Crystal; Theory; Remark; n-type SBH [eV]
YB₁₂ on β-Ga₂O₃(001); ML-r2SCAN with HSE06 band edges; this method failed a lab check; 0.12
YZn on β-Ga₂O₃(2̄01); ML-r2SCAN with HSE06 band edges; this method failed a lab check; -0.28
Cr₃Ga on GaAs(001); ML-r2SCAN with HSE06 band edges; this method failed a lab check; 0.68
ZrC on Si(111), with segregated Zn; ML-r2SCAN with HSE06 band edges; this method failed a lab check; 0.45
Ti₂Pd on ZnO(0001); ML-r2SCAN with HSE06 band edges; this method failed a lab check; -0.66
Ta₂AlC on Si(111); ML-r2SCAN with HSE06 band edges; this method failed a lab check; 0.32
TaV₂ on Si(111); ML-r2SCAN with HSE06 band edges; this method failed a lab check; 0.42
NiZn on AlGaAs2(001); ML-r2SCAN with HSE06 band edges; this method failed a lab check; 0.90
CaAg on AlP(001); ML-r2SCAN with HSE06 band edges; this method failed a lab check; 0.26
LaRu₂ on Ge(110); ML-r2SCAN with HSE06 band edges; this method failed a lab check; 0.63
Zr₅Te₄ on ZnSe(001); ML-r2SCAN with HSE06 band edges; this method failed a lab check; 0.82
Ni₃Si on diamond(111); ML-r2SCAN with HSE06 band edges; this method failed a lab check; 4.45
PtSb on InP(001); ML-r2SCAN with HSE06 band edges; this method failed a lab check; 0.45
TiH₂ on SiGe(001); ML-r2SCAN with HSE06 band edges; this method failed a lab check; 0.55
NbRh₃ on AlN(101̄0); ML-r2SCAN with HSE06 band edges; this method failed a lab check; 2.96
ScCu on Si(001), with Au segregated at the interface; ML-r2SCAN with HSE06 band edges; this method failed a lab check; 0.17
CuS2 on Si(001); ML-r2SCAN with HSE06 band edges; this method failed a lab check; 0.19
ScPd₂Ga on c-BN(001); ML-r2SCAN with HSE06 band edges; this method failed a lab check; 3.11
Pt₂Ga₃ on GaAs(110); ML-r2SCAN with HSE06 band edges; this method failed a lab check; 0.77
Ti2In5 on SiGe(110); ML-r2SCAN with HSE06 band edges; this method failed a lab check; 0.66
Zn on GaN(101̄0); ML-r2SCAN with HSE06 band edges; this method failed a lab check; 1.08
Bi on AlN(0001̄); ML-r2SCAN with HSE06 band edges; this method failed a lab check; 3.38
Nb3Au2 on GaAs(001); ML-r2SCAN with HSE06 band edges; this method failed a lab check; 0.62
MgAu on InAs(110); ML-r2SCAN with HSE06 band edges; this method failed a lab check; -0.41
TaMoN on In2AsP(110); ML-r2SCAN with HSE06 band edges; this method failed a lab check; -0.12
MgEr on Si(110); ML-r2SCAN with HSE06 band edges; "this method failed a lab check; 4f levels left out"; 0.36
VCoSi on Si(001), with segregated S; ML-r2SCAN with HSE06 band edges; this method failed a lab check; 0.53
Lu₃Si₅ on O-terminated diamond(111); ML-r2SCAN with HSE06 band edges; this method failed a lab check; 3.43
PdH on InAlAs₂(001); ML-r2SCAN with HSE06 band edges; this method failed a lab check; 0.59
NiP₃ on Si(001), with Zn segregated at the interface; ML-r2SCAN with HSE06 band edges; this method failed a lab check; 0.32
YIr₂ on InAlAs₂(001); ML-r2SCAN with HSE06 band edges; this method failed a lab check; 0.30
RhIn on InAlP₂(001); ML-r2SCAN with HSE06 band edges; this method failed a lab check; 1.20